Surrogate-model predictions

According to surrogate r2SCAN+rVV10, Nb5Si3 (100) [I4/mcm] on CsCuO (100) [Cmcm] (remark: this method failed a lab check: work of separation) has a work of separation of 1.81 J/m2.

According to surrogate r2SCAN+rVV10, Na2Se (110) [Fm-3m] on Li3NbO4 (110) [I-43m] has a work of separation of 0.77 J/m2.